Machine-learned estimates follow: all values approximate what the named method would give, and none is a calculation or measurement. Some random noise has been added.

For reference, the surrogate DFT-r2SCAN bulk-to-interface transfer energy (dopant energy at the best interface site minus that in the semiconductor) for the Mn interstitial at an interface site in the TiB2/Si (111) stack (remark: an idealized interface) is -2.3 eV.
Modelling the Mo/Si (110) interface with a single S interstitial (remark: an idealized interface) with surrogate DFT-r2SCAN, one finds that the segregation energy (dopant energy at the best interface site minus that inside the semiconductor) is -3.27 eV.
What does surrogate DFT-HSE06 give for the E_b (positive means attraction) for neutral defects of a substitutional Ti atom paired with a substitutional H atom in cubic diamond (C)? about 6.20 eV.
At the surrogate r²SCAN+rVV10 level, the relaxed work of separation for an overlayer of Ta (110) on GaN (10-10) (wurtzite structure) with 9.9 atoms/nm² of O at the buried interface (remark: this method failed its lab check) is 1.42 J/m2.
For the segregation energy (final minus initial energy as the dopant leaves the semiconductor interior for the best interface site) for an extra Pt atom between lattice sites at an interface site in the VRh/Ge (001) stack (remark: an idealized interface), the surrogate DFT-r2SCAN value is about -1.54 eV.
Question: For Hf on Ga's site next to Se on As's site in zinc-blende GaAs (F-43m), what is the binding energy (positive if they attract) (between neutral defects) in surrogate DFT-HSE06? Answer: about 0.7 eV.
According to surrogate DFT-HSE06, the complex binding energy for neutral pair from neutral constituents (energy released on pairing) for the Cr_Ge–Mn_Ge complex in zincblende GeSi (an ordered alloy) equals 0.4 eV.
Surrogate DFT-HSE06 binding energy (positive if they attract) (between neutral defects) for a pair made of an Au atom occupying a Si lattice site and a Na atom occupying a Ge lattice site (AuSi–NaGe) in zinc-blende SiGe (F-43m, ordered alloy phase): 1.3 eV.
For reference, the surrogate DFT-r2SCAN work of adhesion (energy per area to part the interface into relaxed surfaces, leaving the impurity where the energy is lower) for the Ru (0001)/ZrC (110) (rock salt structure) interface after the addition of a sheet density of 4.8e14 H atoms per cm² (remark: not checked against measurements) is 3.1 J/m2.
